Approximate values: calculated results with some random noise added.

At the approximate r2SCAN (VASP, relaxed) level, the segregation energy from the bulk for a-Ti0.50(Si,Ge)0.50/Si0.5Ge0.5 interface model 2 with Ga_Ge in plane 4 (site 3, first shell of 1 Ge and 3 Si) is about -0.32 eV.
Q: What is the approximate HSE06 hybrid DFT migration barrier (in all three dimensions) for interstitial W diffusion in diamond-cubic silicon (q = +1, unpaired electrons: 1) (remark: If the spin changes on the way, to 3 unpaired electrons, the barrier in r2SCAN could be as low as 2.05 eV; If the spin changes on the way, to 3 unpaired electrons, the barrier in HSE06 could be as low as 1.92 eV)? A: 2.4 eV.
For the conduction offset (film less substrate) for a cubic CdS (110)/Sr3SiO (100) stack, the approximate r2SCAN+rVV10 with HSE06 band edges value is about -0.76 eV.
With approximate r2SCAN meta-GGA, the top of the highest hop in which the guest moves for vacancy-assisted diffusion of substitutional Se on As sites in zinc-blende aluminum arsenide (q = -2) is 2.3 eV.
